Estimated by a model fitted to DFT

Q: What does ML-HSE06 give for K on Hf's site next to interstitial Co in HfO2 (Pca21)?
A: The binding energy (positive if they attract) (between neutral defects) is 6.55 eV.

Task: estimate the ML-predicted HSE06 result for vanadium at the C position paired with Cl at the Si position in 4H-carborundum (P63mc, no. 186).
Answer: binding energy (positive if they attract) (Cl_Si(-1) + vanadium_C(-1) → Cl_Si–vanadium_C(-2)) 2.51 eV